Estimated by a model fitted to DFT

According to ML-predicted HSE06, Se(O)-F(O) in monoclinic HfO₂ (remark: shallow levels aren't counted) has a (5+/3+) CTL above the VBM of 0.93 eV.